Neural-network predictions for materials that may not exist.

ML-r2SCAN with hybrid band edges run on a-Hf₀.₉Al₀.₁O₁.₉₅/Ge gate stack (remark: a learned potential made the glass; this method failed a lab check) finished: CBO (Hf₀.₉Al₀.₁O₁.₉₅ relative to Ge) = 2.75 eV
ML-r²SCAN run on CrFe5Si4 [P4/mmm] finished: heat of formation = -0.20 eV atom⁻¹